Surrogate-model predictions

ML-estimated HSE06 predicts that an Al atom occupying a Sc site paired with Y at a Sc site in bixbyite Sc2O3 has an energy released by the reaction Al_Sc(+1) + Y_Sc(0) → Al_Sc–Y_Sc(+1) of 0.27 eV. ML-estimated HSE06 predicts that one Al atom in place of a host C atom paired with H at a site normally held by C at nearest-neighbour distance in C (Fd-3m) (remark: shallow levels aren't counted) has a transition level below conduction band (0/-1) of 4.18 eV. ML-predicted HSE06 predicts that Sn at a site normally held by Ga adjacent to the Be interstitial in wurtzite GaN has a binding energy associated with Sn_Ga(+1) + Be_i(+2) → Sn_Ga–Be_i(+3) of -1.06 eV. estimated HSE06 predicts that S on the Ge site next to Te in place of one Ge atom in diamond-cubic Ge (Fd-3m) (remark: shallow levels aren't counted) has a (+2/0) level measured from the valence band maximum of 0.65 eV. estimated HSE06 predicts that substitutional B on the Ge sublattice paired with K at a Ge site in rutile GeO2 (remark: shallow levels aren't counted) has a ε(-2/-3) − E_V of 2.08 eV. ML-HSE06 predicts that a complex of barium replacing a zirconium atom and fluorine in place of one oxygen atom in monoclinic ZrO2 (P21/c) has a binding energy (positive if they attract) (Ba_Zr(0) + F_O(+1) → Ba_Zr–F_O(+1)) of 0.61 eV. surrogate HSE06 gives Cl at an interstitial site in the first coordination shell of Te at a site normally held by C in 4H-SiC a pair binding energy (Te_C(+2) + Cl_i(+1) → Te_C–Cl_i(+3)) of -0.86 eV. ML-predicted r2SCAN gives substitutional S on the O sublattice diffusing with a O vacancy [0] in bixbyite Y2O3 a diffusion barrier of 2.4 eV. ML-estimated r2SCAN gives Fe_int in charge state +2 in GaAs (F-43m) (zinc-blende) an energy barrier for diffusion (excluding formation) of 0.61 eV. ML-predicted r2SCAN predicts that interstitial Sb diffusion in SnO (P4/nmm) (tetragonal, charge +1) has an energy barrier for diffusion (excluding formation) of 0.84 eV. ML-HSE06 predicts that Re substituting for Zr and the Si-on-Hf substitution side by side in HfZrO4 (Pc) (an ordered alloy) has an association energy for Re_Zr(-2) + Si_Hf(-1) → Re_Zr–Si_Hf(-3) of 0.18 eV. ML-estimated HSE06 gives an extra Si atom between lattice sites directly beside the Ge-on-Si substitution in β-Si3N4 (P63/m) a binding energy evaluated at mid-gap of 1.02 eV. surrogate HSE06 predicts that Li on B's site next to Nb on B's site in bulk hexagonal BN (remark: shallow levels aren't counted) has a E(0/-1) − E_VBM of 3.41 eV. surrogate HSE06 predicts that a complex of Lu replacing a Hf atom and a P_Hf substitution in monoclinic HfO2 (P21/c) has a binding energy (Fermi level at the conduction band's bottom) of -0.38 eV. ML-predicted HSE06 predicts that As on the Si site next to Ga in place of one Ge atom in SiGe, ordered as zinc blende (the real alloy is random) has a E_B (neutral) of 1.71 eV. ML-predicted HSE06 gives Br_Te + V_Te complex with charge +3 in zinc-blende ZnTe a migration barrier of 1.39 eV. ML-HSE06 predicts that interstitial fluorine beside a La_Ga substitution in GaSb-I (remark: shallow levels aren't counted) has a ε(+1/-1) − E_V of 0.06 eV. ML-HSE06 gives B substituting for Si paired with interstitial O in α-quartz SiO2 (P3221) a binding energy of the neutral pair of 1.99 eV. ML-estimated r2SCAN predicts that substitutional As on the O sublattice diffusing with a O vacancy [-1] in ZrSiO4 (I41/amd) (zircon-type) has an activation energy for migration of 3.92 eV. ML-HSE06 gives a nearest-neighbor pair of interstitial In and Ta at an In site in bixbyite In2O3 (Ia-3) (remark: shallow levels aren't counted) a +5/+3 ionization level above the VBM of 1.85 eV. ML-estimated r2SCAN gives Cu in interstitial configuration [0] in zinc-blende CdTe a migration barrier of 0.34 eV. ML-predicted HSE06 gives a Be_Mo substitution next to interstitial F in molybdenite (MoS2) (P63/mmc) a reaction energy gain for Be_Mo(-2) + F_i(-1) → Be_Mo–F_i(-3) of -0.5 eV. surrogate r2SCAN gives Sb in interstitial configuration [+5] in AlN (P63mc) (wurtzite) an energy barrier for diffusion (excluding formation) of 3.13 eV. estimated HSE06 predicts that a nearest-neighbor pair of zirconium replacing an aluminum atom and substitutional sulfur on the oxygen sublattice in alpha-Al2O3 (R-3c) has a binding energy of the pair in charge state -1 of 0.59 eV.